ML-r2SCAN gives CdTa on top of a-Al2O3, with 2 interfacial O atoms per nm² (remark: a learned potential made the glass; this method failed a lab check) an effective workfunction Φ_eff of 4.14 eV. ML-r2SCAN gives Ir on top of a-HfSiO4 (remark: a learned potential made the glass; this method failed a lab check) an effective workfunction Φ_eff of 5.13 eV. ML-r2SCAN gives Pt3V on top of a-Al2O3 (remark: a learned potential made the glass; this method failed a lab check) an effective workfunction Φ_eff of 5.00 eV. ML-r2SCAN gives IrN on top of a-Al2O3 (remark: a learned potential made the glass; this method failed a lab check) an effective workfunction Φ_eff of 4.67 eV. ML-r2SCAN gives BaCu on top of a-Al2O3 (remark: a learned potential made the glass; this method failed a lab check) an effective workfunction Φ_eff of 3.29 eV. ML-r2SCAN predicts that crystalline IrNb on top of a-HfSiO4, with 7 interfacial O atoms per nm² (remark: a learned potential made the glass; this method failed a lab check) has an effective workfunction Φ_eff of 5.02 eV. ML-r2SCAN predicts that Re3Ta on amorphous HfSiO4 (remark: a learned potential made the glass; this method failed a lab check) has an effective workfunction Φ_eff of 4.27 eV. ML-r2SCAN gives Nb3Ta on top of a-HfO2 (remark: a learned potential made the glass; this method failed a lab check) an effective workfunction Φ_eff of 3.74 eV. ML-r2SCAN predicts that largely disordered Al3Pb on top of a-HfSiO4 (remark: a learned potential made the glass; this method failed a lab check) has an effective workfunction Φ_eff of 3.96 eV. ML-r2SCAN gives Y3Ca on amorphous Al2O3 (remark: a learned potential made the glass; this method failed a lab check) an effective workfunction Φ_eff of 3.31 eV. ML-r2SCAN predicts that NbFe on amorphous Al2O3 (remark: a learned potential made the glass; this method failed a lab check) has an effective workfunction Φ_eff of 3.86 eV. ML-r2SCAN predicts that Re3Ta on amorphous Al2O3 (remark: a learned potential made the glass; this method failed a lab check) has an effective workfunction Φ_eff of 4.09 eV.